Surrogate-model predictions for materials that may not exist (not calculations)

Task: estimate the ML-HSE06+SOC result for the InGaAs (In content 18.75%)/AlGaP (Al content 12.5%) heterojunction (substrate: GaAs0.9375P0.0625(001)) (remark: this method failed a lab check).
Answer: hole barrier from the first layer into the second 0.47 eV

Task: estimate the ML-HSE06+SOC result for In0.1875Ga0.8125As0.3125P0.6875/Al0.8125Ga0.1875As on GaAs(001) (remark: this method failed a lab check).
Answer: hole barrier from the first layer into the second 0.21 eV

Task: estimate the ML-HSE06+SOC result for the In0.6875Ga0.3125As0.75P0.25/AlGaP (Al content 93.75%) heterojunction (substrate: GaAs(001)) (remark: this method failed a lab check).
Answer: hole barrier from the first layer into the second 0.96 eV

Q: What does ML-HSE06+SOC give for the In0.25Al0.25Ga0.5As/AlAsP (P content 56.25%) heterojunction (substrate: GaAs(001)) (remark: this method failed a lab check)?
A: The hole barrier from the first layer into the second is 0.72 eV.

Task: estimate the ML-HSE06+SOC result for the Al0.625Ga0.375As0.875Sb0.125/Al0.3125Ga0.6875As0.3125P0.6875 heterojunction (substrate: MgS0.75Te0.25(001)) (remark: this method failed a lab check).
Answer: hole barrier from the first layer into the second 0.11 eV

Task: estimate the ML-HSE06+SOC result for the HgZnTe (Hg content 50%)/ZnMgTe (Zn content 25%) heterojunction (substrate: CdTe(110)) (remark: this method failed a lab check).
Answer: hole barrier from the first layer into the second 0.78 eV

Q: What does ML-HSE06+SOC give for the Al0.125Ga0.875As0.5625Sb0.4375/In0.3125Al0.125Ga0.5625As heterojunction (substrate: GaAs(001)) (remark: this method failed a lab check)?
A: The hole barrier from the first layer into the second is 0.48 eV.

Task: estimate the ML-HSE06+SOC result for the MgSTe (Te content 6.25%)/Ge heterojunction (substrate: GaAs(110)) (remark: this method failed a lab check).
Answer: hole barrier from the first layer into the second -2.38 eV